Estimated by a model fitted to DFT

At the ML-estimated r2SCAN+rVV10 level, BaMoO4 (001) on a ZnIn2Se4 (100) substrate shows a work of separation W_sep of 0.24 J/m^2.
According to ML-estimated r2SCAN+rVV10, GeAsSe (001) on an IrF3 (01-12) substrate has a work of separation W_sep of 0.66 J/m^2.
According to ML-estimated r2SCAN+rVV10, Ti2InN (0001) on a K (111) substrate has a work of separation W_sep of 1.08 J/m^2.
At the ML-estimated r2SCAN+rVV10 level, Pm-3m MgPd(111) on P6/mmm YCo5(10-10) shows a work of separation W_sep of 3.22 J/m^2.
According to ML-estimated r2SCAN+rVV10, P63/mmc ZrNi3(10-10) on Cmcm TaB(010) has a work of separation W_sep of 5.38 J/m^2.
At the ML-estimated r2SCAN+rVV10 level, Fm-3m Co2FeAl(110) on Pnma Ca3AsN(100) (remark: this method failed a lab check: work of separation) shows a work of separation W_sep of 1.16 J/m^2.
According to ML-estimated r2SCAN+rVV10, Bi (0001) on a ZrB2 (10-11) substrate has a work of separation W_sep of 1.05 J/m^2.
According to ML-estimated r2SCAN+rVV10, the Cu (111)–CaF2 (111) interface (remark: this method failed a lab check: a work of adhesion's change between two substrates) has a work of separation W_sep of 0.45 J/m^2.
At the ML-estimated r2SCAN+rVV10 level, P63/mmc SrIn2P2(0001) on P63/mmc CaIn2P2(0001) shows a work of separation W_sep of 2.79 J/m^2.
At the ML-estimated r2SCAN+rVV10 level, Zr (10-11) on a KSnAs (10-10) substrate (remark: this method failed a lab check: work of separation) shows a work of separation W_sep of 2.13 J/m^2.
According to ML-estimated r2SCAN+rVV10, RuB2 (100) on an InSb (110) substrate (remark: this method failed a lab check: work of separation) has a work of separation W_sep of 1.35 J/m^2.
At the ML-estimated r2SCAN+rVV10 level, HfIr3 (110) on a Cu (111) substrate shows a work of separation W_sep of 3.94 J/m^2.
According to ML-estimated r2SCAN+rVV10, Ir3Si (101) on a HoMg (100) substrate has a work of separation W_sep of 4.27 J/m^2.
According to ML-estimated r2SCAN+rVV10, Fe3Si (110) on a WC (11-20) substrate has a work of separation W_sep of 4.36 J/m^2.
At the ML-estimated r2SCAN+rVV10 level, Fm-3m ZrN(100) on P-3m1 MgI2(01-11) (remark: this method failed a lab check: work of separation) shows a work of separation W_sep of 0.59 J/m^2.
At the ML-estimated r2SCAN+rVV10 level, Zr2Si (001) on a MoSi2 (001) substrate shows a work of separation W_sep of 4.25 J/m^2.
According to ML-estimated r2SCAN+rVV10, Im-3m Li(100) on Pm-3n V3Sb(100) has a work of separation W_sep of 1.82 J/m^2.
At the ML-estimated r2SCAN+rVV10 level, Nb3Ge (111) on an YH2 (111) substrate shows a work of separation W_sep of 2.35 J/m^2.
According to ML-estimated r2SCAN+rVV10, Cu2ZnGeTe4 (100) on a TiCoSb (100) substrate has a work of separation W_sep of 1.5 J/m^2.
According to ML-estimated r2SCAN+rVV10, Sb(0001) on BN(0001) (layered boron nitride structure) (remark: this method failed its lab check) has a work of separation W_sep of 0.24 J/m^2.
At the ML-estimated r2SCAN+rVV10 level, Cu3Ge (100) on an AuZn (110) substrate shows a work of separation W_sep of 2.33 J/m^2.
According to ML-estimated r2SCAN+rVV10, P-43n Ag3PO4(110) on Imma Zn2SnO4(010) [spinel (110)] has a work of separation W_sep of 1.69 J/m^2.
At the ML-estimated r2SCAN+rVV10 level, Pnma HfSi(210) on C2 Ni5Ge3(110) shows a work of separation W_sep of 2.84 J/m^2.
At the ML-estimated r2SCAN+rVV10 level, NdCd (110) on a MoN (10-10) substrate shows a work of separation W_sep of 2.95 J/m^2.
According to ML-estimated r2SCAN+rVV10, InN (10-10) on a SrHfO3 (010) substrate has a work of separation W_sep of 1.67 J/m^2.
At the ML-estimated r2SCAN+rVV10 level, MnGa (001) on a GaAs (100) substrate (remark: this method failed a lab check: work of separation) shows a work of separation W_sep of 2.56 J/m^2.
According to ML-estimated r2SCAN+rVV10, FeP2 (101) on an AgLaOS (001) substrate has a work of separation W_sep of 1.48 J/m^2.
At the ML-estimated r2SCAN+rVV10 level, NbB (001) on a TaN (10-11) [P-6m2] substrate shows a work of separation W_sep of 4.07 J/m^2.
According to ML-estimated r2SCAN+rVV10, Ti3O (10-10) on a rhombohedral Al2O3 (01-12) substrate (remark: this method failed a lab check: work of separation) has a work of separation W_sep of 2.71 J/m^2.
At the ML-estimated r2SCAN+rVV10 level, CaAl4O7 (110) on an InSe (0001) [P6_3/mmc] substrate shows a work of separation W_sep of 0.44 J/m^2.
According to ML-estimated r2SCAN+rVV10, Fd-3m LuIr2(100) on P3121 Se(10-10) (remark: this method failed a lab check: work of separation) has a work of separation W_sep of 3.39 J/m^2.
At the ML-estimated r2SCAN+rVV10 level, BaPd (111) on a TiB (001) substrate shows a work of separation W_sep of 2.28 J/m^2.